These calculated values have been blurred a little, so none is exact

With approximate r2SCAN, we obtain for Ca migration by the interstitial mechanism in ZnS (F-43m) (zinc-blende, charge +2) a three-dimensional migration energy of 0.19 eV. With approximate HSE06, we obtain for a N-vacancy complex in c-silicon (remark: the host may rearrange around v_Si(-2)) a pair binding energy (isolated defects minus complex) for n-type limit, EF = Ec of 2.13 eV. With approximate HSE06, we obtain for O-vacancy-assisted migration of O-site S in wurtzite beryllium oxide (q=0) (remark: At the highest saddle the closed shell isn't the lowest electronic state) an Em in the (0 0 1) plane of 5.12 eV. Calculations on a pair made of a Ge atom occupying an Y lattice site and a F atom occupying an O lattice site in cubic yttrium oxide with approximate HSE06 yield an E(+2/0) - E_VBM of 3.81 eV. Calculations on a pair made of the O self-interstitial and the O self-interstitial in alpha-alumina (R-3c) with approximate HSE06 yield a pair binding energy (isolated defects minus complex) for O_i[0] + O_i[+1] -> (O_i–O_i)[+1] of 0.61 eV. Calculations on Co-vacancy-assisted migration of Co-site Mg in fluorite-type cobalt disilicide with approximate r2SCAN yield a three-dimensional migration energy of 3.23 eV. Calculations on a pair made of a Sr atom occupying a Hf lattice site and an Al atom occupying a Hf lattice site in orthorhombic hafnium oxide (HfO2) (Pca21) with approximate HSE06 (remark: the host may rearrange around Al_Hf–Sr_Hf(-1)) yield a pair binding energy (isolated defects minus complex) for Al_Hf[−1] + Sr_Hf[0] -> (Al_Hf–Sr_Hf)[−1] of 1.73 eV. With approximate HSE06, we obtain for a pair made of a F atom occupying a S lattice site and a Cl atom occupying a S lattice site in molybdenite (molybdenum disulfide) (P63/mmc) (remark: Cl_S–F_S(+2) has its parts in two layers) an E_CBM - E(+2/+1) of 1.12 eV. Calculations on a pair made of a Sb atom occupying a Si lattice site and a B atom occupying a Si lattice site in zinc-blende SiGe (chemically ordered alloy) with approximate HSE06 (remark: B_Si(-1) can rearrange into a lower defect) yield a pair binding energy (isolated defects minus complex) for B_Si[−1] + Sb_Si[+1] -> (B_Si–Sb_Si)[0] of 0.42 eV. Calculations on a pair made of a vacant O site and a Zr atom occupying a Si lattice site in α-quartz silica with approximate HSE06 yield an E(0/−1) - E_VBM of 6.88 eV. With approximate HSE06, we obtain for a pair made of a Si atom occupying a Ga lattice site and a Mg atom occupying a Ga lattice site in β-gallium oxide (C2/m) a pair binding energy (isolated defects minus complex) for Mg_Ga[−1] + Si_Ga[+1] -> (Mg_Ga–Si_Ga)[0] of 0.29 eV. With approximate HSE06, we obtain for Cu on Zn's site next to Li on Zn's site in wurtzite ZnO (P63mc) (remark: Li_Zn probably holds its hole too weakly here) a pair binding energy (isolated defects minus complex) for Cu_Zn[+1] + Li_Zn[−1] -> (Cu_Zn–Li_Zn)[0] of 0.48 eV. With approximate HSE06, we obtain for Pd migration by the interstitial mechanism in LaAlO3 (R-3c) (rhombohedral, charge 0) a three-dimensional migration energy of 0.29 eV. With approximate HSE06, we obtain for a pair made of a H interstitial defect and a vacant Sn site in tetragonal tin monoxide a pair binding energy (isolated defects minus complex) for neutral pair from neutral constituents of 2.69 eV. With approximate r2SCAN, we obtain for Sn migration by the interstitial mechanism in Si2N2O (Cmc21) (orthorhombic, charge +2) an Em along [0 0 1] of 0.86 eV. With approximate HSE06, we obtain for a pair made of a substitutional N dopant and a substitutional In dopant in alpha-germanium (remark: at or just beyond a band edge in HSE06) an E(−1/−2) - E_VBM of 1.04 eV. Calculations on a pair made of a vacant C site and a N atom occupying a C lattice site in 4H-silicon carbide with approximate HSE06 yield an E(+1/0) - E_VBM of 1.51 eV. With approximate HSE06, we obtain for a pair made of a Sr atom occupying a Zr lattice site and a Ge atom occupying a Zr lattice site in m-zirconia (remark: the host may rearrange around Ge_Zr–Sr_Zr(+1); a lower state of Ge_Zr–Sr_Zr(+1) may be missing; the host may rearrange around Ge_Zr–Sr_Zr(0)) an E(+1/0) - E_VBM of 0.43 eV. Calculations on a pair made of an O atom occupying a N lattice site and a Mg atom occupying a B lattice site in hexagonal boron nitride with approximate HSE06 yield an E(+1/0) - E_VBM of 1.06 eV. With approximate HSE06, we obtain for C on N's site next to O on N's site in wurtzite GaN (P63mc) a pair binding energy (isolated defects minus complex) for C_N[−1] + O_N[+1] -> (C_N–O_N)[0] of 0.75 eV. Calculations on a pair made of a S atom occupying a N lattice site and a Ge atom occupying an Al lattice site in wurtzite aluminum nitride with approximate HSE06 yield a pair binding energy (isolated defects minus complex) for Ge_Al[−1] + S_N[+1] -> (Ge_Al–S_N)[0] of 1.21 eV. With approximate r2SCAN, we obtain for B migration by the interstitial mechanism in TaC (Fm-3m) (rock-salt) a three-dimensional migration energy of 1.82 eV. With approximate HSE06, we obtain for Zn on Ga's site next to a vacancy of In in InGaZnO4 (P2/m) (an ordered alloy) (remark: Zn_Ga–v_In(0) can rearrange into a lower defect; the host may rearrange around Zn_Ga–v_In(0); Zn_Ga–v_In can rearrange into a lower defect; the host may rearrange around v_In(0)) a pair binding energy (isolated defects minus complex) for Zn_Ga[0] + Va_In[0] -> (Zn_Ga–Va_In)[0] of 0.74 eV. With approximate r2SCAN, we obtain for Ag diffusing interstitially in zinc-blende gallium arsenide (q=+1) a three-dimensional migration energy of 0.32 eV.